{"compound": "monoclinic Hf2Ni5Ti5", "space_group": "C2/m, monoclinic", "method": "ML-r²SCAN", "binding energy per atom relative to free atoms (SOC included) [eV atom⁻¹]": 5.16}
{"compound": "cubic CrMo2V", "space_group": "F-43m, cubic", "method": "ML-r²SCAN", "binding energy per atom relative to free atoms (SOC included) [eV atom⁻¹]": 4.81}
{"compound": "cubic Mo2Nb2PdW2", "space_group": "F-43m, cubic", "method": "ML-r²SCAN", "binding energy per atom relative to free atoms (SOC included) [eV atom⁻¹]": 6.23}
{"compound": "Cs2TaNbO5F2", "space_group": "P21/c", "method": "ML-r²SCAN", "binding energy per atom relative to free atoms (SOC included) [eV atom⁻¹]": 5.90}